Estimated by a model fitted to DFT

ML-estimated HSE06 gives B interstitial in the +1 charge state in HfO2 (monoclinic) a migration barrier of 1.36 eV.